# ML estimates for real and hypothetical materials (not simulated directly)

Task: estimate the ML-r²SCAN result for nickel dissolved at low concentration in face-centered cubic Ag.
Answer: E_sol relative to the pure solute element 0.94 eV

Q: What does ML-r²SCAN give for a dilute Al solute in Pd (Fm-3m)?
A: The E_sol relative to the pure solute element is -2.68 eV.

Task: estimate the ML-r²SCAN result for lanthanum dissolved at low concentration in face-centered cubic Au.
Answer: E_sol relative to the pure solute element -2.16 eV

Q: What does ML-r²SCAN give for a dilute Pd solute in Ge (I41/amd)?
A: The E_sol relative to the pure solute element is -0.15 eV.